Estimates from a network trained on simulations (not simulated directly)

La12RePt2Br22Cl2 (space group Cmce) by ML-r²SCAN+rVV10 → B_0 30 GPa
SrHf3As2O12 (space group #15) by ML-r2SCAN → B_0 125 GPa
Mg4Cd10SnS16 (space group #8) by ML-r²SCAN+rVV10 → B_0 56 GPa
MgCoIn4 (space group #51) by ML-r2SCAN → B_0 64 GPa
Zr4O6(OH)4·H2O (space group Cc) by ML-r2SCAN → B_0 90 GPa
Ba2Sr2Ca3 (space group F-43m) by ML-r2SCAN → B_0 12 GPa
TiGe7O16 (space group #10) by ML-r2SCAN → B_0 252 GPa
La4Sc3SmO12 (space group #2) by ML-r2SCAN → B_0 159 GPa
NbAl2Co2B4 (space group #119) by ML-r2SCAN → B_0 230 GPa
Zr8CuRh4Pb (space group #44) by ML-r2SCAN → B_0 135 GPa
NaVB2O6 (space group Cmc21) by ML-r2SCAN → B_0 49 GPa
Bi2MoO5Cl2 (space group C2/m) by ML-r²SCAN+rVV10 → B_0 48 GPa
SrIr2Ga2 (space group #129) by ML-r2SCAN → B_0 126 GPa
Ga3ZrO6 (space group #58) by ML-r2SCAN → B_0 130 GPa
BeHfRuO6 (space group #149) by ML-r2SCAN → B_0 197 GPa
Hf5Ta2Cu6B6 (space group C2/m) by ML-r2SCAN → B_0 194 GPa
Sc3O2N (space group Immm) by ML-r2SCAN → B_0 201 GPa
MoCo6Ge (space group #187) by ML-PBEsol → B_0 269 GPa
NaTlZn2Te4 (space group #121) by ML-r²SCAN+rVV10 → B_0 36 GPa
SrPt6Al4 (space group #187) by ML-r2SCAN → B_0 168 GPa
CsCo2Al9 (space group P6/mmm) by ML-r2SCAN → B_0 78 GPa
La4InSn3 (space group Pmm2) by ML-r2SCAN → B_0 56 GPa
Ba5Ni6 (space group #65) by ML-r²SCAN+rVV10 → B_0 26 GPa
ErU2O2S3 (space group #200) by ML-r2SCAN → B_0 107 GPa
Co5SiB2 (space group #140) by ML-r2SCAN → B_0 245 GPa
CaBe2Nb2O8 (space group #147) by ML-r2SCAN → B_0 100 GPa
Ni2PtZn (space group #119) by ML-r2SCAN → B_0 202 GPa
Y6Ge3Ru3Au2 (space group #164) by ML-r2SCAN → B_0 101 GPa
Y18Rh2C2S6N5 (space group #12) by ML-r2SCAN → B_0 103 GPa
AgIn8(BiF6)7F6 (space group #1) by ML-r2SCAN → B_0 25 GPa
Ga2MoIn (space group #123) by ML-r2SCAN → B_0 118 GPa
Zr4CoCuAs2 (space group #6) by ML-r2SCAN → B_0 139 GPa